Surrogate-model predictions for known or invented materials (not first-principles results)

Er2TeS2 in #71
functional: ML-DFT-HSE06
remark: 4f levels left out
predicted band gap: 2.49 eV

Li4AlNbO6 in #5
functional: ML-DD-r2SCANH with spin-orbit coupling
predicted band gap: 6.64 eV

K3Mg2AsO6 in #193
functional: ML-DFT-HSE06
predicted band gap: 4.57 eV

AgBe4SbO7 in #186
functional: ML-DFT-HSE06
predicted band gap: 4.28 eV

Ca3MgTe4 in #65
functional: ML-DFT-HSE06
predicted band gap: 2.36 eV

Sr2SnMoO6 in #14
functional: ML-DFT-HSE06
predicted band gap: 1.56 eV

CaMgSiO4 in #62
functional: ML-PBE0
predicted band gap: 7.15 eV

CaSnN2 in #25
functional: ML-DFT-HSE06
predicted band gap: 1.47 eV

Cd3Fe5Ga4Te16 in #113
functional: ML-DFT-HSE06
predicted band gap: 1.36 eV

InTa2O5N in #7
functional: ML-DFT-HSE06
predicted band gap: 3.81 eV

Na2Zn3S4 in #72
functional: ML-DFT-HSE06
predicted band gap: 3.52 eV

KTlGa2I4 in #10
functional: ML-DFT-HSE06
predicted band gap: 2.42 eV

TlMgWF6 in #163
functional: ML-DFT-HSE06
predicted band gap: 2.96 eV

Ba2Mg4V4Hg3O17 in #161
functional: ML-DFT-HSE06
predicted band gap: 3.40 eV

Li3Tl3Cu2In2S10 in C2
functional: ML-DFT-HSE06
predicted band gap: 1.19 eV

CaAgGaS3 in #11
functional: ML-DFT-HSE06
predicted band gap: 1.77 eV

Na3YZn3I6Cl6 in #1
functional: ML-DFT-HSE06
predicted band gap: 4.41 eV

K4ScNp3S8 in #6
functional: ML-DFT-HSE06
predicted band gap: 1.21 eV

SrLiTiF7 in P21/c
functional: ML-DFT-HSE06
predicted band gap: 6.65 eV

ZrMo6O20 in #5
functional: an ML model of an optimally tuned hybrid with spin-orbit coupling
predicted band gap: 4.12 eV

La2BiTh2O3NW in Pm
functional: ML-DFT-HSE06
predicted band gap: 0.00 eV

CsNa3Zn2Ge2 in #6
functional: ML-DFT-HSE06
predicted band gap: 0.22 eV

Cs2Mg3SiAs4 in C222
functional: ML-DFT-HSE06
predicted band gap: 1.68 eV

Al7Ag2P7 in #7
functional: ML-DFT-HSE06
predicted band gap: 1.03 eV

ScGeO2N in #33
functional: ML-DFT-HSE06
predicted band gap: 4.80 eV

C8H16Cl5NbGa2 in #2
functional: ML-DFT-HSE06
predicted band gap: 2.37 eV

CsPbBi in #19
functional: ML-DFT-HSE06
predicted band gap: 1.24 eV

LiMn4P3H20Rh6 in #194
functional: ML-DFT-HSE06
predicted band gap: 0.00 eV

Cs2YP2S7 in #5
functional: ML-DFT-HSE06
predicted band gap: 3.30 eV

SrHfSnS5 in #166
functional: ML-DD-r2SCANH with spin-orbit coupling
predicted band gap: 1.55 eV

Ba2Mg12Si7 in #147
functional: ML-DFT-HSE06
predicted band gap: 0.20 eV

SiSe in #42
functional: ML-DFT-HSE06
predicted band gap: 0.86 eV